Every entry in this file is a machine-learned estimate of what the listed functional would return, not a calculated or measured result. Some random noise has been added.

The binding energy for Co on the Si sublattice in the first coordination shell of an extra Pt atom between lattice sites in SiGe, ordered as zinc blende (the real alloy is random) (remark: all defects neutral), according to estimated HSE06, is about 2.00 eV.
Estimated HSE06 predicts the cluster binding energy (isolated neutral vacancy and dopants minus the neutral cluster) for a dopant-vacancy complex of composition Se3GeV in Si to be about 8.3 eV.
For a system consisting of the Mo-on-Ge substitution with the Ga_Ge substitutional defect as its nearest neighbour in Ge (remark: all defects neutral), the estimated HSE06 pair binding energy is -0.5 eV.
Note on F occupying one Ge site and B on a host lattice site on neighbouring sites in Ge (remark: all defects neutral): pair binding energy with estimated HSE06 is 0.2 eV.
Method: estimated HSE06; property: total cluster binding energy; structure: the vacancy-centred BeAs3V cluster in Ge (Fd-3m) (remark: all defects neutral); value: 5.38 eV.
Turning to Na at an interstitial site held at the vacancy-centred PV cluster in Si (Fd-3m) (remark: all defects neutral), the estimated HSE06 binding energy of the added interstitial amounts to about 2.6 eV.
Note that the estimated HSE06 pair binding energy (energy of the isolated neutral defects minus that of the neutral pair) for SiGe (F-43m) containing one O atom in an interstitial position and Ru substituting for Ge as nearest neighbours is 0.62 eV.
Going by estimated HSE06, the incremental binding energy (separate cluster and interstitial minus the combined complex, all neutral) for an interstitial Hf atom added to a vacancy decorated with three Bi on adjacent substitutional sites in silicon should be 1.37 eV.
Estimated HSE06 predicts the neutral-interstitial binding energy for interstitial Co bound to a vacancy whose nearest neighbours include one B in Si (Fd-3m) to be 4.2 eV.
For a single Fe interstitial and a substitutional Zr atom side by side in silicon (remark: all defects neutral), we find the estimated HSE06 binding energy to be 1.3 eV.
In estimated HSE06, the binding energy of the added interstitial associated with an extra Co atom between lattice sites held at the dopant-decorated vacancy As2V in Si (remark: all defects neutral) is 2.9 eV.
In estimated HSE06, the pair stabilization energy (energy saved by combining two neutral defects into a neutral complex) associated with one Au atom in an interstitial position and a vacant Si site on neighbouring sites in SiGe, ordered as zinc blende (the real alloy is random) is 3.8 eV.
If you need the defect-defect binding energy for the nearest-neighbour configuration of a single Pt atom replacing Ge and one Ba atom in place of a host Ge atom in SiGe (F-43m) (remark: all defects neutral), estimated HSE06 gives 1.0 eV.
Here the total complex binding energy (summed formation energies of the neutral constituents minus that of the neutral cluster) for the P4V complex in silicon is given by estimated HSE06 as 7.3 eV.
Q: What is the estimated HSE06 pair binding energy (neutral charge states, negative if unbound) for the Sc_Ge substitutional defect in the first coordination shell of Se occupying one Ge site in SiGe, ordered as zinc blende (the real alloy is random)? A: about 1.07 eV.
